Machine-learning estimates, not calculations

Q: What does ML-estimated r2SCAN+rVV10 give for Ir(111) on WSi2(101) (molybdenum disilicide structure) (remark: this method has passed no lab check, and failed one on pairs that react)?
A: The work of separation is 4.45 J/m².

Q: What does ML-estimated r2SCAN+rVV10 give for TaC (100) deposited on MnF$_2$ (100) (remark: this method failed a lab check: work of separation)?
A: The work of separation is 1.2 J/m².

Q: What does ML-estimated r2SCAN+rVV10 give for KDyS$_2$ (0001) deposited on AlInN$_2$ (010) [wurtzite (10-10)]?
A: The work of separation is 0.45 J/m².

Task: estimate the ML-estimated r2SCAN+rVV10 result for TiO$_2$ (100) [P4$_2$/mnm] deposited on Al$_4$CO$_4$ (010).
Answer: work of separation 1.21 J/m²

Q: What does ML-estimated r2SCAN+rVV10 give for Pbcn Mo2C(010) on I4/mcm V5Si3(101)?
A: The work of separation is 5.44 J/m².

Task: estimate the ML-estimated r2SCAN+rVV10 result for Ni(111) on HfSi2(101) (C49 structure) (remark: this method has passed no lab check, and failed one on pairs that react).
Answer: work of separation 4.06 J/m²

Task: estimate the ML-estimated r2SCAN+rVV10 result for Pd$_4$Se (001) deposited on VTc (111).
Answer: work of separation 5 J/m²

Q: What does ML-estimated r2SCAN+rVV10 give for P6/mmm Li3N(10-10) on Pmc21 AlGaN2(100) [wurtzite (11-20)]?
A: The work of separation is 3.1 J/m².

Q: What does ML-estimated r2SCAN+rVV10 give for TaON (100) deposited on InPO$_4$ (011)?
A: The work of separation is 1.66 J/m².

Q: What does ML-estimated r2SCAN+rVV10 give for ScSb (100) deposited on ThCl$_4$ (001) (remark: this method failed a lab check: work of separation)?
A: The work of separation is 0.32 J/m².

Task: estimate the ML-estimated r2SCAN+rVV10 result for Ti$_2$AlC (0001) deposited on HoRh (111).
Answer: work of separation 3.89 J/m²

Task: estimate the ML-estimated r2SCAN+rVV10 result for AuSn (10$\bar{1}$1) deposited on PtSe$_2$ (0001).
Answer: work of separation 0.63 J/m²